Estimates, from a fitted model

# ML-estimated thermal conductivity k [W m⁻¹ K⁻¹]; ML-estimated highest phonon frequency [cm⁻¹]; ML-estimated coefficient of linear thermal expansion [ppm/K]
AsIO is 2.01 645 25
HgCd3Se4 [Pmn21] is 1.58 199 3.5
TiRhSb is 14.3 234 9
Sr2.97Mn0.03Al2Si3O12H0.28 [Ia-3d] is 4.58 1126 7.2
Zn6Ge3As8 is 4.57 278 9
TaAg3Se4 is 0.97 261 14
NbCoSi [F-43m] is 12.0 436 8
Ho3AgH10 is 8.5 1643 14
C0.7Zr0.3O2 is 5.3 1700 11
Rb2TeBr3.8Cl2.2 is 0.456 252 39
Ga1.6Cu0.4Te2.2 is 4.12 224 10
Sm2SiO5 is 2.75 959 7.7
Cs2AgTbBr6 is 0.346 192 28
AgGaCl3 is 0.58 376 24
GdCu8H4C5 is 7.3 1829 16
Sc1.27Sm0.73Si2O7 is 4.21 1084 3.9